Values estimated by a neural network.

[ML-r²SCAN+rVV10 on a learned potential's paths] BaKScTe₂Se (space group Cmcm), K vacancy diffusion, ion charge: 1, path: the easiest: diffusion energy barrier = 0.80 eV
[ML-r²SCAN on a learned potential's paths] LaPd2Sb2 (space group I4/mmm), Sb migration by the interstitial mechanism, path: the easiest: diffusion energy barrier = 0.24 eV
[ML-r²SCAN+rVV10 on a learned potential's paths] Ca₄Te₃O (space group P4̄3m), interstitial O diffusion, path: the easiest: diffusion energy barrier = 0.72 eV
[ML-HSE06 on a learned potential's paths] periclase (MgO), interstitial Mg diffusion, ion charge: 2, path: the easiest: diffusion energy barrier = 0.87 eV
[ML-r²SCAN on a learned potential's paths] Zn₉Ag₄Hg₃O₁₆ (space group P1), Zn vacancy diffusion, ion charge: 2, path: the easiest: diffusion energy barrier = 0.97 eV
[ML-r²SCAN+rVV10 on a learned potential's paths] CsAsS3 (space group Pnma), S migration by the vacancy mechanism, charge: -2, path: the easiest: diffusion energy barrier = 0.61 eV
[ML-HSE06 on a learned potential's paths] DySc₇Ni₄O₁₆ (space group Cm), O vacancy diffusion, ion charge: -2, path: the easiest: diffusion energy barrier = 0.89 eV
[ML-r²SCAN on a learned potential's paths] Fe₃Co (space group Fm3̄m), interstitial Fe diffusion, path: the easiest: diffusion energy barrier = 0.25 eV
[ML-r²SCAN on a learned potential's paths] Hf (space group P6/mmm), Hf vacancy diffusion, path: the easiest: diffusion energy barrier = 0.86 eV
[ML-HSE06 on a learned potential's paths] In₂Fe₃BrO₅ (space group R3̄m), interstitial Fe diffusion, ion charge: 1, path: the easiest: diffusion energy barrier = 1.23 eV
[ML-r²SCAN on a learned potential's paths] Ca2Si (space group Pnma), Ca migration by the interstitial mechanism, path: the easiest: diffusion energy barrier = 0.25 eV
[ML-r²SCAN on a learned potential's paths] Ba₃Sr₃La₄S₂O₁₀ (space group P1̄), Ba vacancy diffusion, ion charge: 2, path: the easiest: diffusion energy barrier = 1.44 eV
[ML-r²SCAN on a learned potential's paths] La₂Rh (space group I4/mmm), La vacancy diffusion, path: the easiest: diffusion energy barrier = 0.53 eV
[ML-HSE06 on a learned potential's paths] YAlO3 (space group Pnma), O migration by the vacancy mechanism, charge: -2, path: the easiest: diffusion energy barrier = 0.63 eV
[ML-HSE06 on a learned potential's paths] CaFe2O4-type SrY₂O₄, Sr vacancy diffusion, ion charge: 2, path: the easiest: diffusion energy barrier = 0.85 eV
[ML-r²SCAN on a learned potential's paths] CaNb₄CdO₁₂ (space group C222₁), Ca vacancy diffusion, ion charge: 2, path: the easiest: diffusion energy barrier = 2.80 eV
[ML-r²SCAN on a learned potential's paths] LaNb9Rh3 (space group C2/m), Nb migration by the vacancy mechanism, path: the easiest: diffusion energy barrier = 0.80 eV
[ML-r²SCAN on a learned potential's paths] NaBr·H2O (space group Cmcm), H migration by the vacancy mechanism, charge: 1, path: the easiest: diffusion energy barrier = 0.26 eV
[ML-r²SCAN on a learned potential's paths] Co₂MgSiSe₄ (space group Pmn2₁), interstitial Co diffusion, ion charge: 1, path: the easiest: diffusion energy barrier = 0.70 eV
[ML-r²SCAN on a learned potential's paths] Cu₃SiC (space group Pm3̄m), C vacancy diffusion, path: the easiest: diffusion energy barrier = 1.67 eV
[ML-r²SCAN on a learned potential's paths] Ag2HfIrO5 (space group P1), O migration by the interstitial mechanism, path: the easiest: diffusion energy barrier = 0.92 eV
[ML-r²SCAN on a learned potential's paths] Bi₂Ta₆O₁₉ (space group P6₃/mcm), O vacancy diffusion, path: the easiest: diffusion energy barrier = 0.84 eV
[ML-r²SCAN on a learned potential's paths] Cr₄Al₃Ge₅ (space group I4₁/amd), Cr vacancy diffusion, path: the easiest: diffusion energy barrier = 1.95 eV
[ML-HSE06 on a learned potential's paths] Eu₄OBr₆ (space group P6₃mc), Br vacancy diffusion, ion charge: -1, path: the easiest: diffusion energy barrier = 0.43 eV